1. monoclinic Rb3Ba2Hf3Cu11S15 (#9), at 300 K: ML-r2SCAN meta-GGA median speed (heat carriers) 1.7 km/s
2. orthorhombic CsMg3ZnP3 (#25), at 300 K: ML-r²SCAN+rVV10 median speed (heat carriers) 2.2 km/s